These calculated values have been blurred a little, so none is exact.

With exchange and correlation described by approximate r²SCAN with HSE06 band edges, the φ_Bp for an YCu5/InAlAs2(001) Schottky junction (remark: this method failed its lab check) is 1.0 eV.
Modelling tetragonal HgCdTe2(001) [zincblende (100)] with a hexagonal Hf(0001) overlayer (remark: this method failed a lab check: a barrier's change between two metals on one substrate) with approximate r²SCAN+rVV10 with HSE06 band edges, one finds that the φ_Bp is about 1.15 eV.
For a-Nd0.6Ti0.4O1.7 deposited on GaN (remark: a learned potential made the glass; 4f levels left out), the hole injection barrier expected from approximate r²SCAN with hybrid band edges is about 0.76 eV.
Next is an Y3Si5/InGaP2(110) Schottky junction (remark: this method failed a lab check: a barrier's change between two contacts on one III–V crystal; this method failed a lab check: a barrier's change between two nitrides or other such compounds on Si or Ge), where approximate r²SCAN with HSE06 band edges puts the φ_Bp at about 1.4 eV.
With approximate r²SCAN+rVV10 with HSE06 band edges, the φ_Bp for cubic Y3Al5O12(100) with a NaCl-type GdSb(100) overlayer (remark: this method failed a lab check: a barrier's change between two metals on one substrate; 4f levels left out) is about 4.37 eV.
Evaluating the φ_Bp for a NbIr/4H-SiC(000-1) Schottky junction (remark: this method failed its lab check) with approximate r²SCAN with HSE06 band edges gives about 2.1 eV.
For a ScPd2Ga/3C-SiC(110) Schottky junction (remark: this method failed its lab check), approximate r²SCAN with HSE06 band edges gives the φ_Bp as about 1.90 eV.
With the approximate r²SCAN with HSE06 band edges functional, the φ_Bp for a PdCu3/InAs(001) Schottky junction (remark: this method failed its lab check) works out to 0.60 eV.
Approximate r²SCAN with HSE06 band edges | Y3Si5 on Si(001), with segregated Li (remark: this method failed its lab check) | φ_Bp | 0.9 eV
For the φ_Bp of rhombohedral AgInO2(01-12) with a rhombohedral Bi(01-12) overlayer (remark: this method failed a lab check: a barrier's change between two metals on one substrate), approximate r²SCAN+rVV10 with HSE06 band edges yields about 1.8 eV.
With approximate r²SCAN with HSE06 band edges, the φ_Bp for crystalline Nb3VN4 in contact with a-ZrO2, with 2 interfacial O atoms per nm² (remark: a learned potential made the glass; doubtful) is 3.9 eV.
We consider a-B0.8Y0.2O1.5 deposited on GaN (remark: a learned potential made the glass), for which the approximate r²SCAN with hybrid band edges hole injection barrier is about 0.87 eV.
